Compound  Symmetry  Case  Theory  Em [eV]
Zn3MoN4  Pmn21  Zn migration by the interstitial mechanism, charge: 2, path: the easiest  ML-HSE06 on a learned potential's paths  0.31